These calculated values have been blurred a little, so none is exact

## monoclinic zirconium dioxide, migration of the N_O–Vac_O pair, singly negative
approximate HSE06 results
migration energy along [0 1 0]: 2.84 eV